Estimated by a model fitted to DFT

Formula & Functional & Remark & Interfacial work of separation [J/m^2] \\
\hline
titanium aluminide (101) on a NbRu(101) substrate & ML-predicted r²SCAN+rVV10 & - & 4.22 \\
Zr$_5$Si$_3$(0001) on a niobium diarsenide (20-1) substrate & ML-predicted r²SCAN+rVV10 & - & 2.89 \\
lead fluoride (110) on a cadmium tin arsenide (100) substrate & ML-predicted r²SCAN+rVV10 & - & 0.24 \\
neodymium disulfide (100) on a cubic germanium telluride (100) substrate & ML-predicted r²SCAN+rVV10 & - & 0.96 \\
titanium diboride (10-11) on a GaO$_2$H(100) substrate & ML-predicted r²SCAN+rVV10 & this method failed a lab check: work of separation & 1.07 \\
RuAl(110) on AlN(11−20) (wurtzite structure) & ML-predicted r²SCAN+rVV10 & this method failed its lab check & 2.4 \\
trititanium aluminide (0001) on a Co$_2$FeAl(111) substrate & ML-predicted r²SCAN+rVV10 & - & 4.77 \\
molybdenum(100) on a trinickel silicide (100) substrate & ML-predicted r²SCAN+rVV10 & - & 4.99 \\
calcium iodide (0001) on a lithium arsenide (0001) substrate & ML-predicted r²SCAN+rVV10 & - & 0.23 \\
YIr$_2$(111) on an YAg(111) substrate & ML-predicted r²SCAN+rVV10 & - & 4.32 \\
dihafnium sulfide (0001) on a Cu$_2$CdGeTe$_4$(001) substrate & ML-predicted r²SCAN+rVV10 & this method failed a lab check: work of separation & 2.65 \\
tungsten mononitride (10-10) on an arsenic pentoxide (100) substrate & ML-predicted r²SCAN+rVV10 & this method failed a lab check: work of separation & 2.07 \\
LaNi$_2$(110) on a Sr$_3$SiO(100) substrate & ML-predicted r²SCAN+rVV10 & this method failed a lab check: work of separation & 1.55 \\
rhombohedral lanthanum aluminate (0001) on a cesium dichloroiodide (01-12) substrate & ML-predicted r²SCAN+rVV10 & - & 0.41 \\
diplatinum silicide (112) on a V$_2$MoO$_8$(010) substrate & ML-predicted r²SCAN+rVV10 & this method failed a lab check: work of separation & 1.24 \\
ZrRu(100) on a Ba$_2$ZrS$_4$(001) substrate & ML-predicted r²SCAN+rVV10 & this method failed a lab check: work of separation & 1.9 \\
V$_3$Ge(100) on a pentavanadium trisilicide (100) substrate & ML-predicted r²SCAN+rVV10 & - & 5.02 \\
monoclinic molybdenum dioxide (100) on a titanium aluminide (101) substrate & ML-predicted r²SCAN+rVV10 & - & 3.16 \\
lutetium(0001) on a FeAl$_3$Si$_2$(001) substrate & ML-predicted r²SCAN+rVV10 & - & 3.25 \\
P213 PdGa(100) on I4/mmm In(101) & ML-predicted r²SCAN+rVV10 & - & 1.68 \\
AlInN$_2$(100) [wurtzite (11-20)] on a lanthanum yttrium oxide (110) substrate & ML-predicted r²SCAN+rVV10 & - & 2.49 \\
Cmc21 HfGeTe4(010) on Fddd Ag2SO4(011) & ML-predicted r²SCAN+rVV10 & - & 0.39 \\
thorium(100) on a Rb$_2$Se$_3$(010) substrate & ML-predicted r²SCAN+rVV10 & this method failed a lab check: work of separation & 2.13 \\
1T'-MoTe$_2$(001) on a Ni$_3$Sn$_4$(001) substrate & ML-predicted r²SCAN+rVV10 & - & 0.77 \\